Machine-learning estimates, not calculations

ML-predicted r²SCAN+rVV10 gives palladium (001) on top of dinickel boride (101) (remark: this method has passed no lab check, and failed one on pairs that react) a work of separation of 3.9 J/m².
ML-predicted r²SCAN+rVV10 gives a ScPd3 (100) [Pm-3m]/Ni2In3 (10-10) [P-3m1] junction a work of separation of 2.8 J/m².
ML-predicted r²SCAN+rVV10 predicts that an YCu5 (0001) [P6/mmm]/Ti2GaN (0001) [P63/mmc] junction has a work of separation of 4.4 J/m².
ML-predicted r²SCAN+rVV10 predicts that Fm-3m Rh2P(111) on P-62m Pd2Si(0001) has a work of separation of 3.3 J/m².
ML-predicted r²SCAN+rVV10 gives strontium (001) on top of SrO-terminated strontium titanate (001) (remark: this method failed a lab check: a work of adhesion's change between two substrates) a work of separation of 0.5 J/m².
ML-predicted r²SCAN+rVV10 gives a niobium (110) [Im-3m]/copper gallium telluride (110) [I-42d] junction (remark: this method failed a lab check: work of separation) a work of separation of 2.3 J/m².
ML-predicted r²SCAN+rVV10 predicts that P41212 TeO2(101) on Pnnm OsSb2(110) has a work of separation of 0.5 J/m².
ML-predicted r²SCAN+rVV10 gives Fm-3m Al(100) on R-3m LiPb(11-20) a work of separation of 1.1 J/m².
ML-predicted r²SCAN+rVV10 gives a ScRh3 (100) [Pm-3m]/scandium diboride (11-20) [P6/mmm] junction a work of separation of 4.9 J/m².
ML-predicted r²SCAN+rVV10 gives a rubidium selenide (110) [Fm-3m]/TmNiSb (110) [F-43m] junction a work of separation of 0.9 J/m².
ML-predicted r²SCAN+rVV10 predicts that a niobium disilicide (0001) [P6222]/nickel titanate (0001) [R-3] junction (remark: this method failed a lab check: work of separation) has a work of separation of 1.9 J/m².
ML-predicted r²SCAN+rVV10 gives Pt3Sn(111) on Ta2C(01−12) (anti-CdI2 structure) (remark: this method has passed no lab check, and failed one on pairs that react) a work of separation of 4 J/m².
ML-predicted r²SCAN+rVV10 predicts that a Nb3Au (110) [Pm-3n]/rubidium iodate (11-20) [R3m] junction (remark: this method failed a lab check: work of separation) has a work of separation of 4.5 J/m².
ML-predicted r²SCAN+rVV10 predicts that P63/mmc Ru(0001) on Fm-3m AgCl(100) (remark: this method failed a lab check: work of separation) has a work of separation of 1.4 J/m².
ML-predicted r²SCAN+rVV10 gives Hf(0001) on PdSi(111) (MnP structure) (remark: this method has passed no lab check, and failed one on pairs that react) a work of separation of 4 J/m².
ML-predicted r²SCAN+rVV10 gives R-3m RbLaSe2(0001) on P-31m CaSb2O6(10-12) a work of separation of 0.5 J/m².
ML-predicted r²SCAN+rVV10 gives a trimolybdenum silicide (111) [Pm-3n]/Ti3AlC (111) [Pm-3m] junction a work of separation of 4.4 J/m².
ML-predicted r²SCAN+rVV10 predicts that a sodium iodide (100) [Fm-3m]/Cs2HgO2 (001) [I4/mmm] junction has a work of separation of 0.2 J/m².
ML-predicted r²SCAN+rVV10 gives a ScPt (110) [Pm-3m]/zirconium (0001) [P63/mmc] junction a work of separation of 3.1 J/m².
ML-predicted r²SCAN+rVV10 predicts that a Cu2SnTe3 (121) [Imm2]/gallium nitride (110) [F-43m] junction (remark: this method failed a lab check: work of separation) has a work of separation of 0.8 J/m².
ML-predicted r²SCAN+rVV10 predicts that a PaIr3 (100) [Pm-3m]/yttrium disilicide (10-11) [P6/mmm] junction has a work of separation of 4.5 J/m².
ML-predicted r²SCAN+rVV10 predicts that a VTc (110) [Pm-3m]/antimony (0001) [R-3m] junction has a work of separation of 1.9 J/m².
ML-predicted r²SCAN+rVV10 gives copper (001) on top of lanthanum oxide (0001) (remark: this method failed a lab check: a work of adhesion's change between two substrates) a work of separation of 1 J/m².
ML-predicted r²SCAN+rVV10 predicts that a palladium (111) [Fm-3m]/YCuS2 (100) [Pnma] junction (remark: this method failed a lab check: work of separation) has a work of separation of 1.9 J/m².
ML-predicted r²SCAN+rVV10 gives a lanthanum monoselenide (100) [Fm-3m]/barium hexafluorosilicate (10-10) [R-3m] junction (remark: this method failed a lab check: work of separation) a work of separation of 0.5 J/m².
ML-predicted r²SCAN+rVV10 predicts that a red lead (110) [Pbam]/calcium sulfate (001) [Cmcm] junction has a work of separation of 0.3 J/m².
ML-predicted r²SCAN+rVV10 gives a Sr3SnO (100) [Pm-3m]/osmium (10-10) [P63/mmc] junction a work of separation of 2.3 J/m².
ML-predicted r²SCAN+rVV10 gives Fm-3m Ir2P(111) on P-62m Pt2Ge(10-10) a work of separation of 3.4 J/m².
ML-predicted r²SCAN+rVV10 predicts that Fm-3m LaBi(100) on Fm-3m LiI(100) (remark: this method failed a lab check: work of separation) has a work of separation of 0.3 J/m².
ML-predicted r²SCAN+rVV10 predicts that a Pt2Ge3 (001) [Pnma]/LaMg (110) [Pm-3m] junction has a work of separation of 2.7 J/m².
ML-predicted r²SCAN+rVV10 gives a strontium sulfide (100) [Fm-3m]/silver hexafluorotantalate (001) [P42/mcm] junction a work of separation of 0.9 J/m².
ML-predicted r²SCAN+rVV10 gives an Y3TaO7 (110) [C2221]/lithium selenide (111) [Fm-3m] junction a work of separation of 1 J/m².